# Output of a DFT surrogate for known or invented materials

When Ca4Ga3AgTe3Pd2 (Pm) is calculated with ML-DFT (r2SCAN), the bulk modulus K is 53 GPa.
We ran ML-DFT (r2SCAN) on aluminum lanthanum oxynitride glass (La/(Al+La) = 0.35, N/(N+O) = 0.73) (remark: a learned potential made the glass) and found that its static dielectric constant is 18.
We ran ML-r2SCAN+rVV10 on monolayer WSSe (S side down) on Co(0001) and found that its energy per unit area to separate the interface into unrelaxed slabs is 1.1 J m⁻².
We ran ML-DFT (r2SCAN) on Co3Ni9Mo4 (Pmmm) and found that its room-temperature resistivity is 36 μΩ-cm.
We ran ML-HSE06 with spin–orbit coupling on the Si1−xSnx (x = 0.125)/Si0.5625Ge0.34375Sn0.09375 heterojunction, pseudomorphic on Si0.875Ge0.125(001) (remark: this method failed a lab check) and found that its CBO (second layer − the first layer) is 0.1 eV.
We ran ML-DFT (r2SCAN) on Ti5Ta6N12 (R-3m) and found that its bulk modulus K is 318 GPa.
When LaMg2MnP3 (P63/mmc) is calculated with ML-hybrid DFT (HSE06), the estimated bandgap is 1.0 eV.
We ran ML-r2SCAN+U on a neutral Fe vacancy (VFe) in MnFeAs4O12 (C2) (at the Fe-rich extreme) and found that its formation enthalpy is 5.7 eV.